crystal	symmetry	theory	electron band mass [m_e]
C₂H₈CaO₆P₂	C2/c, #15	ML-r2SCAN+rVV10	0.74
NiB₁₂H₁₂	C2/c, #15	ML-r2SCAN+rVV10	6.7
Ba2SnVO6	I4/mmm	ML-r2SCAN+U	3.7
Tl3SeO3F3	P1	ML-r²SCAN	1.10
Tl₄CdBr₆	P4/mnc, #128	ML-r2SCAN+rVV10	0.49
Ba₃SnSi₂O₈	C2, #5	ML-r²SCAN	1.55
Cu₂MgAl₃PS₅	P4̄m2, #115	ML-r2SCAN, without spin-orbit coupling, over all directions	0.49
MgCr₂Sb₂(PO₄)₄	P1̄, #2	ML-r2SCAN+U	3.2
BaAlCl₅	C2/c, #15	ML-r²SCAN	0.51
PtIrBr₇	C2/m, #12	ML-r2SCAN+rVV10	1.62
Ca₂PtO₄	P6̄2m, #189	ML-r²SCAN	1.59
RbHBrCl	Cm, #8	ML-r2SCAN+rVV10	0.43
C28Cl22N4	P-1	ML-r2SCAN+rVV10	5.0
AgNi₂IO₆	R3, #146	ML-r²SCAN	0.39
HfB₂O₅	Cc, #9	ML-r²SCAN	2.03
Ta3Ge3Sb12IrO35	P1	ML-r²SCAN	2.19